## rhombohedral Al₆IrO₁₂ [R3̄, rhombohedral]
ML-r2SCAN shifted to the HSE06 gap results
birefringence at 589 nm: 0.51

## PO2 [C2/m]
ML-r2SCAN+rVV10 shifted to the HSE06 gap results
birefringence at 589 nm: 0.202

## monoclinic O₉RbY₃Zr₂ [P2₁/m, monoclinic]
ML-r2SCAN shifted to the HSE06 gap results
birefringence at 589 nm: 0.043

## orthorhombic InLaS₄Sr [Pnma, orthorhombic]
ML-r2SCAN shifted to the HSE06 gap results
birefringence at 589 nm: 0.057

## monoclinic Ba₂F₁₀Zn₃ [C2/m, monoclinic]
ML-r2SCAN+U shifted to the HSE06 gap results
birefringence at 589 nm: 0.0043

## orthorhombic BeCu₂S₄Si [Pmn2₁, orthorhombic]
ML-r2SCAN+rVV10 shifted to the HSE06 gap results
birefringence at 589 nm: 0.104

## monoclinic KO₁₉P₅V₃ [Cm, monoclinic]
ML-r2SCAN+U shifted to the HSE06 gap results
birefringence at 589 nm: 0.193

## TbTiVN4 [P21/c]
ML-r2SCAN shifted to the HSE06 gap results
birefringence at 589 nm: 0.28

## YBiSe3 [R3m]
ML-r2SCAN+rVV10 shifted to the HSE06 gap results
birefringence at 589 nm: 0.26

## triclinic AgCa₂O₆W [P1, triclinic]
ML-r2SCAN shifted to the HSE06 gap with spin–orbit coupling results
birefringence at 589 nm: 1.00

## trigonal O₉Sr₃TeY₂ [P3̄c1, trigonal]
ML-r2SCAN+U shifted to the HSE06 gap results
birefringence at 589 nm: 0.0139

## orthorhombic MgO₄Se [Cmce, orthorhombic]
ML-r2SCAN shifted to the HSE06 gap results
birefringence at 589 nm: 0.046

## tetragonal O₅Sr₃TeYb₂ [P4/mmm, tetragonal]
ML-r2SCAN shifted to the HSE06 gap results
birefringence at 589 nm: 0.059

## trigonal CaKNpO₆ [P3̄1c, trigonal]
ML-r2SCAN+rVV10 shifted to the HSE06 gap results
birefringence at 589 nm: 0.184

## Rb3Ce(VO4)2 [P-3m1]
ML-r2SCAN+U shifted to the HSE06 gap results
birefringence at 589 nm: 0.042

## rhombohedral Br₁₂Pb₇S [R3̄, rhombohedral]
ML-r2SCAN shifted to the HSE06 gap with spin–orbit coupling results
birefringence at 589 nm: 0.062

## trigonal BiO₆SbSn [P3̄1c, trigonal]
ML-r2SCAN shifted to the HSE06 gap results
birefringence at 589 nm: 0.0200

## tetragonal PRbSe₄Zn [I4̄, tetragonal]
ML-r2SCAN+rVV10 shifted to the HSE06 gap results
birefringence at 589 nm: 0.162

## monoclinic Li₄MnO₆Pd [C2, monoclinic]
ML-r2SCAN shifted to the HSE06 gap results
birefringence at 589 nm: 0.212

## monoclinic Ca₃CoGaO₆ [C2/c, monoclinic]
ML-r2SCAN+U shifted to the HSE06 gap results
birefringence at 589 nm: 0.127

## rhombohedral Ga₂In₂Rb₂S₇ [R32, rhombohedral]
ML-r2SCAN+rVV10 shifted to the HSE06 gap results
birefringence at 589 nm: 0.087

## monoclinic Br₁₈CuSb₄ [P2₁/c, monoclinic]
ML-r2SCAN+U+rVV10 shifted to the HSE06 gap results
birefringence at 589 nm: 0.33

## Pr2ThSe5 [Pnma]
ML-r2SCAN+rVV10 shifted to the HSE06 gap results
birefringence at 589 nm: 0.082

## tetragonal Cu₂MnSnTe₄ [I4̄2m, tetragonal]
ML-r2SCAN+rVV10 shifted to the HSE06 gap results
birefringence at 589 nm: 0.27

## CsRbSn2Bi2 [P3m1]
ML-r2SCAN+rVV10 shifted to the HSE06 gap results
birefringence at 589 nm: 0.93

## rhombohedral Cl₆HfZn [R3̄, rhombohedral]
ML-r2SCAN+rVV10 shifted to the HSE06 gap results
birefringence at 589 nm: 0.026

## triclinic C₁₇H₁₃BrO₂Se [P1̄, triclinic]
ML-r2SCAN+rVV10 shifted to the HSE06 gap results
birefringence at 589 nm: 0.41

## tetragonal Br₅InMn₂ [I4/mcm, tetragonal]
ML-r2SCAN+rVV10 shifted to the HSE06 gap results
birefringence at 589 nm: 0.033

## tetragonal NdOSbZn [P4/nmm, tetragonal]
ML-r2SCAN shifted to the HSE06 gap results
birefringence at 589 nm: 0.31

## orthorhombic As₃K₅Si [Pnma, orthorhombic]
ML-r2SCAN+rVV10 shifted to the HSE06 gap results
birefringence at 589 nm: 0.97

## hexagonal AsCaO₆P [P6̄c2, hexagonal]
ML-r2SCAN shifted to the HSE06 gap with spin–orbit coupling results
birefringence at 589 nm: 0.066

## monoclinic C₆Cl₂F₁₈N₆Pt [P2₁/c, monoclinic]
ML-r2SCAN+rVV10 shifted to the HSE06 gap results
birefringence at 589 nm: 0.25